Crystal  Symmetry  System  Functional  Remark  Result
NbO(100) (Pm3̄m) on top of Fe(100) (Fm3̄m)  -  -  ML-r2SCAN+rVV10  this method failed a lab check  work of separation 4.94 J/m²
Zr₄NiAu  P4/mcc  neutral point defect V_Ni, Ni-rich  ML-r²SCAN  -  formation energy 1.99 eV